formula	space group	method	plasma frequency [eV]
RhCu₂Fe₂	C2/m	ML-r2SCAN meta-GGA	5.41